Surrogate-model predictions for materials that may not exist

With ML-r2SCAN, we obtain for amorphous La59S30Ta11 oxide (remark: a learned potential made the glass) a formation energy of -3.2 eV/atom. Calculations on a Cl atom occupying an O lattice site (Cl_O) in ZnGa₂O₄ (Imma, No. 74) (growth conditions most conducive to defect formation) with ML-r2SCAN with HSE06 band edges (remark: further charges may be stable) yield a formation energy with Fermi level in mid gap of 1.0 eV.